# Estimates from a network trained on simulations for known or invented materials (not simulated directly)

Sn(SeO3)2 (space group P21/c), substitutional C on the O site (C(O)), in the growth limit that most favours this defect | ML-r2SCAN with HSE06 band edges (remark: further charges may be stable) | formation energy with Fermi level at valence band top (charge -1): 9.41 eV
Ca3AgZnAs2Te2 (space group R3m) | ML-r²SCAN | cohesive energy: 3.45 eV/atom